NiAl(110) on N-ended MoN(11−20) (δ-MoN structure) was studied in ML-r2SCAN+rVV10 (remark: this method failed a lab check), where its ideal work of separation (W_sep) equals 1.78 J/m².